- film of CuZn on 6H-SiC(000-1): ML-r2SCAN with HSE06 band edges (remark: this method failed a lab check) electron barrier 2.3 eV
- film of Hf5Ga3 on GaP(001): ML-r2SCAN with HSE06 band edges (remark: this method failed a lab check) electron barrier 1.0 eV
- ScRh3 on β-Ga2O3(010): ML-r2SCAN with HSE06 band edges (remark: this method failed a lab check) electron barrier 0.3 eV
- film of WIr3 on InGaP2(001): ML-r2SCAN with HSE06 band edges (remark: this method failed a lab check) electron barrier 0.8 eV
- film of Ta3B4 on Ge(111): ML-r2SCAN with HSE06 band edges (remark: this method failed a lab check) electron barrier 0.7 eV
- film of ZrNi2Ga on AlP(001): ML-r2SCAN with HSE06 band edges (remark: this method failed a lab check) electron barrier 0.5 eV
- film of Pt2Ga3 on BAs(001): ML-r2SCAN with HSE06 band edges (remark: this method failed a lab check) electron barrier 1.4 eV
- film of MoN on Si(110): ML-r2SCAN with HSE06 band edges (remark: this method failed a lab check) electron barrier 0.4 eV
- film of ZrNi2Ga on AlN(10-10): ML-r2SCAN with HSE06 band edges (remark: this method failed a lab check) electron barrier 2.6 eV
- film of Ni2In3 on CdS(000-1): ML-r2SCAN with HSE06 band edges (remark: this method failed a lab check) electron barrier 0.4 eV
- film of ScRe2 on SiGe(001): ML-r2SCAN with HSE06 band edges (remark: this method failed a lab check) electron barrier 0.4 eV
- film of Y2In on CdTe(110): ML-r2SCAN with HSE06 band edges (remark: this method failed a lab check) electron barrier -0.2 eV
- film of Zr5Ge3 on GaSb(001): ML-r2SCAN with HSE06 band edges (remark: this method failed a lab check) electron barrier 0.4 eV
- film of Sc5Sn3 on In2AsP(110): ML-r2SCAN with HSE06 band edges (remark: this method failed a lab check) electron barrier -0.2 eV
- film of Mo3Ga on AlGaN2(0001): ML-r2SCAN with HSE06 band edges (remark: this method failed a lab check) electron barrier 1.5 eV
- Zr3Si2 on 6H-SiC(000-1): ML-r2SCAN with HSE06 band edges (remark: this method failed a lab check) electron barrier 1.0 eV
- film of PtBi on AlN(10-10): ML-r2SCAN with HSE06 band edges (remark: this method failed a lab check) electron barrier 3.3 eV
- film of Co2Si on AlP(110): ML-r2SCAN with HSE06 band edges (remark: this method failed a lab check) electron barrier 0.7 eV
- film of V3Rh on InAs(001): ML-r2SCAN with HSE06 band edges (remark: this method failed a lab check) electron barrier -0.3 eV
- CaGe2 on c-BN(110): ML-r2SCAN with HSE06 band edges (remark: this method failed a lab check) electron barrier 2.0 eV
- film of YB2 on Si(111), with interfacial Al: ML-r2SCAN with HSE06 band edges (remark: this method failed a lab check) electron barrier 0.5 eV
- film of ScCu on Si(110): ML-r2SCAN with HSE06 band edges (remark: this method failed a lab check) electron barrier 0.3 eV
- film of Zr3In on AlGaSb2(001): ML-r2SCAN with HSE06 band edges (remark: this method failed a lab check) electron barrier 0.4 eV
- film of Fe3Si on Ge(001): ML-r2SCAN with HSE06 band edges (remark: this method failed a lab check) electron barrier 0.5 eV
- film of ScB2 on InGaP2(110): ML-r2SCAN with HSE06 band edges (remark: this method failed a lab check) electron barrier 0.8 eV
- film of TiOs on GaAs(001): ML-r2SCAN with HSE06 band edges (remark: this method failed a lab check) electron barrier 0.5 eV
- film of VRh on Si(001), with interfacial Ti: ML-r2SCAN with HSE06 band edges (remark: this method failed a lab check) electron barrier 0.5 eV
- film of TiFe2 on F-terminated diamond(110): ML-r2SCAN with HSE06 band edges (remark: this method failed a lab check) electron barrier 1.0 eV
- film of Ti4P3 on Si(001): ML-r2SCAN with HSE06 band edges (remark: this method failed a lab check) electron barrier 0.3 eV
- film of TiB2 on InGaP2(110): ML-r2SCAN with HSE06 band edges (remark: this method failed a lab check) electron barrier 0.7 eV
- film of ZrOs2 on Ge(111): ML-r2SCAN with HSE06 band edges (remark: this method failed a lab check) electron barrier 0.5 eV
- film of ScB2 on GaN(0001): ML-r2SCAN with HSE06 band edges (remark: this method failed a lab check) electron barrier 1.4 eV